Estimates, from a fitted model

For each compound: ML-estimated volume per atom [Å³]; ML-estimated enthalpy of formation [eV/atom]
CrGdSi | 19.3, -0.57
Li8SnSb4 | 22, -0.57
Hg3Zn2K2F12 | 14.9, -2.2
YAsH2S5 | 19.8, -0.74
NiCe2BaO5 | 14.7, -3.1
Mn3H16C4Se4N4 | 12.1, -0.29
Mo2Ta6Sr2O21 | 12.9, -2.9
H5F5BrICl [P-1] | 15.1, -1.1
B3Pt2Tb | 12.6, -0.68
K13YbHg2S10 | 30, -1.3
Na2Zn0.99In0.01Sn | 26, -0.22
Ge6H18OsS6P3O6 | 14.2, -0.56
CoC6F5 | 13.6, -0.8
CsNbAs2O8 | 17.0, -2.0
monoclinic AgBrNF3 [P21/m] | 17.2, -0.75
CeCuPd | 19.8, -0.53
Al17H17S2 | 13.1, -0.13
CuBa2Br2O2 | 22, -2.3
Cu2OF2 | 11.3, -1.4
Ni3Mo0.6La0.4 | 13.5, -0.17
ReTb6S12 | 21, -2.0
orthorhombic GaNaS2O6 [Pnma] | 12.8, -1.7
Sr2BrO | 25, -2.6
Zr3Ba2Rb2S9 | 28, -2.0
NiCaSm2O5 | 13.0, -3.1
Ti2B2MoN7 | 11.0, -0.9
Ag5RbTe3 | 27, -0.34
CrGe2NaO9Sb2 | 14.1, -1.9
Al2NiEr | 17.4, -0.65
Cu2Sb2H4Se9 | 21, -0.15
LiGdTe4O10 | 15.2, -1.7
C7Br0.15Cl5.85 | 18.5, -0.05